Q: What does ML-r2SCAN+rVV10 give for CrNa$_2$O$_4$ in C2/m?
A: The cohesive energy of the solid is 4.5 eV/atom.

Task: estimate the ML-r2SCAN result for AlRh$_5$Ti$_2$ in Pbam.
Answer: cohesive energy of the solid 6.0 eV/atom

Task: estimate the ML-r2SCAN result for La3Sn2Si4 in P21/c.
Answer: cohesive energy of the solid 4.8 eV/atom

Task: estimate the ML-r2SCAN result for Zr$_3$Ge in Cmmm.
Answer: cohesive energy of the solid 5.8 eV/atom

Q: What does ML-r2SCAN give for Tc$_2$Cd$_3$Zn$_{15}$Al$_{21}$Ti in P$\bar{3}$m1?
A: The cohesive energy of the solid is 2.8 eV/atom.

Q: What does ML-r2SCAN+rVV10 give for MgAl3SnP5 in P1?
A: The cohesive energy of the solid is 4.0 eV/atom.

Task: estimate the ML-r2SCAN+rVV10 result for BiBa$_4$Se$_3$ in Pm$\bar{3}$m.
Answer: cohesive energy of the solid 4.4 eV/atom

Q: What does ML-r2SCAN give for Zn3Sn3N4 in P-3m1?
A: The cohesive energy of the solid is 3.2 eV/atom.